Surrogate-model predictions

Q: What does estimated HSE06 give for a P(Hf)-Cr(i) pair in monoclinic HfO2 (space group P2_1/c) (remark: shallow levels aren't counted)?
A: The E_CBM - E(3−/4−) is 0.08 eV.